Learned estimates of DFT results for possibly hypothetical materials (not first-principles results):

Crystal; Theory; Remark; V_t shift [V]
amorphous SiO2/HfO2 with an oxide layer of 75% Mo and 25% Gd; ML-r²SCAN; "a learned potential made the glass; this method failed a lab check; the HfO2 is largely crystalline"; -0.27
a-SiO₂/(Li,Zr)O_x/a-HfO₂ (Li:Zr = 75:25 in the interlayer); ML-r²SCAN; "a learned potential made the glass; this method failed a lab check; the HfO2 is largely crystalline"; -0.74
a-SiO₂/(Y,Po)O_x/a-HfO₂ (Y:Po = 75:25 in the interlayer); ML-r²SCAN; "a learned potential made the glass; this method failed a lab check; the HfO2 is largely crystalline"; -0.68
amorphous SiO2/HfO2 with an oxide layer of 75% In and 25% Tc; ML-r²SCAN; "a learned potential made the glass; this method failed a lab check; the HfO2 is largely crystalline"; -0.16